Calculated results with some random noise added

We ran approximate r2SCAN on Ni atom at an interstitial site in the 0 charge state in WS2 (P63/mmc) (bulk 2H) and found that its migration enthalpy (within the (0 0 1) plane) is 1.32 eV.
When interstitial Ti [+4] in rutile GeO2 is calculated with approximate r2SCAN (remark: In r2SCAN a form with the displaced host atom further from the guest, or the host further rearranged, lies up to 0.3 eV below the lowest compact form), the migration enthalpy (along [0 0 1]) is 1.61 eV.
When P migration by the interstitial mechanism in ZnO (P63mc) (wurtzite, charge +5) is calculated with approximate HSE06 (remark: r2SCAN's barrier changed by +0.45 eV from the smaller supercell to the larger, so it may not be converged in the cell's size; In r2SCAN another form that isn't compact lies up to 0.2 eV below the one that the barrier counts from), the migration barrier (in all three dimensions) is 2.36 eV.
When Ni on Cu moving with a neighbouring V_Cu in Cu (Fm-3m) (fcc) is calculated with approximate r2SCAN, the migration energy (in all three dimensions) is 0.84 eV.
We ran approximate HSE06 on Cl on interstitial sites [+1] in ZnTe (zinc-blende) (remark: The final single points moved r2SCAN's barrier by -0.15 eV, so it depends on the k-points, or on which electronic state a run finds) and found that its migration barrier (in all three dimensions) is 0.78 eV.
When Ru_int carrying total charge +1 in wurtzite BeO (unpaired electrons: 1) is calculated with approximate HSE06, the migration energy (within the (0 0 1) plane) is 1.15 eV.
When Mg in interstitial configuration in the +2 charge state in zinc-blende BAs is calculated with approximate r2SCAN, the migration barrier (in all three dimensions) is 2.05 eV.
When the -4 state of substitutional Zn on the Ga sublattice diffusing with a Ga vacancy in GaN (wurtzite) is calculated with approximate r2SCAN (remark: The guest and the vacancy have formal charges of one sign, so they may repel, and be kept together only by the definition), the migration barrier (within the (0 0 1) plane) is 2.48 eV.